Machine-learning estimates, not calculations

Calculations on a Mo3Si (111)/LaH2 (111) junction with ML-r2SCAN+rVV10 yield an ideal work of separation (W_sep) of 2.83 J/m^2.